Neural-network predictions for materials that may not exist (not calculations).

| formula | space group | theory | heat of formation [eV atom⁻¹] |
|---|---|---|---|
| orthorhombic BaZrB2 | Pmmn | ML-DFT (r2SCAN) | -0.4 |
| hexagonal Y10NiAl3 | P63/mmc | ML-DFT (r2SCAN) | -0.3 |
| triclinic Nb7In7Cu2BiO32 | P1 | ML-r2SCAN+U | -2.3 |
| C12H30Se2O7 | R3 | ML-r2SCAN+rVV10 | -0.4 |
| monoclinic TlNiPaS3 | P21/m | ML-r2SCAN+rVV10 | -1.2 |
| tetragonal Pa2IrSi2 | P4/mbm | ML-DFT (r2SCAN) | -0.8 |
| orthorhombic VFe5Hf6 | Cmmm | ML-DFT (r2SCAN) | -0.1 |
| tetragonal PdCu4Al5 | P4/mmm | ML-DFT (r2SCAN) | -0.3 |